# Learned estimates of DFT results for possibly hypothetical materials (not first-principles results)

ML-HSE run on SrSnB12 (Fm-3m), strontium self-interstitial (remark: further charges may be stable) finished: (0/+1) level relative to the valence band maximum = 1.27 eV
ML-HSE run on BaAg2Ta2O7 (I4/mmm), fluorine at the oxygen position (remark: further charges may be stable) finished: (0/+1) level relative to the valence band maximum = 2.89 eV
ML-DD-RSH-CAM run on Li3Zn2SbO6 (C2/m), aluminum at the zinc position (remark: further charges may be stable) finished: (0/+1) level relative to the valence band maximum = 5.90 eV
ML-r2SCAN with HSE06 band edges run on Si16OS31 (C2), oxygen monovacancy (remark: further charges may be stable) finished: (0/+1) level relative to the valence band maximum = 0.58 eV
ML-HSE run on Ca3AlP3 (Pnma), holmium at the calcium position (remark: further charges may be stable; 4f levels left out) finished: (0/+1) level relative to the valence band maximum = 1.53 eV
ML-DD-RSH-CAM run on Ba2WRe2O12 (P-1), oxygen monovacancy (remark: further charges may be stable) finished: (0/+1) level relative to the valence band maximum = 5.17 eV
ML-HSE run on C6H5BKN3 (P-1), silicon at the nitrogen position (remark: further charges may be stable) finished: (0/+1) level relative to the valence band maximum = 1.86 eV
ML-HSE run on CsMg4SbTe3 (P21), bromine at the tellurium position (remark: further charges may be stable) finished: (0/+1) level relative to the valence band maximum = 2.34 eV
ML-r2SCAN+rVV10 with HSE06 band edges run on Cs2NaScSb2 (Ibam), antimony monovacancy (remark: further charges may be stable) finished: (0/+1) level relative to the valence band maximum = 1.34 eV
ML-HSE run on Na3BiO(OH)4·2H2O (P-1), platinum at the oxygen position (remark: further charges may be stable) finished: (0/+1) level relative to the valence band maximum = 2.16 eV
ML-r2SCAN+rVV10 with HSE06 band edges run on Ag2In2Te3S (C2), Ni on In's site (remark: further charges may be stable) finished: (0/+1) level relative to the valence band maximum = 0.02 eV
ML-HSE run on Ag2SeO3 (P21/c), fluorine at the oxygen position (remark: further charges may be stable) finished: (0/+1) level relative to the valence band maximum = 1.93 eV
ML-HSE run on La3BiSe3 (P213), antisite bismuth on the selenium sublattice (remark: further charges may be stable) finished: (0/+1) level relative to the valence band maximum = 0.17 eV
ML-HSE run on CaV2Si3H6O18 (R-3), rhenium at the calcium position (remark: further charges may be stable) finished: (0/+1) level relative to the valence band maximum = 2.98 eV
ML-r2SCAN with HSE06 band edges run on Cu2HgSiS4 (Pmn21), magnesium at the copper position (remark: further charges may be stable) finished: (0/+1) level relative to the valence band maximum = 1.60 eV
ML-HSE run on La3CuGeSe7 (P63), Al on Ge's site (remark: further charges may be stable) finished: (0/+1) level relative to the valence band maximum = 0.02 eV